Estimated by a model fitted to DFT

Q: What does surrogate HSE06 give for a nearest-neighbor pair of an oxygen vacancy and substitutional tin on the hafnium sublattice in o-HfO2 in Pca21 (remark: shallow levels aren't counted)?
A: The +2/0 charge-state transition energy above the VBM is 3.29 eV.

Q: What does ML-HSE06 give for interstitial Cr, q = +2 in MgO in Fm-3m (rock-salt)?
A: The migration enthalpy is 0.68 eV.

Q: What does ML-predicted HSE06 give for Se on the O sublattice as a nearest neighbour of substitutional C on the Si site in α-quartz SiO2?
A: The binding energy (positive if they attract) (C_Si(0) + Se_O(+1) → C_Si–Se_O(+1)) is 1.51 eV.

Q: What does estimated HSE06 give for N substituting for O directly beside one Sc atom in place of a host Zr atom in HfZrO4 in Pc (an ordered alloy)?
A: The energy released by the reaction N_O(-1) + Sc_Zr(-1) → N_O–Sc_Zr(-2) is -0.33 eV.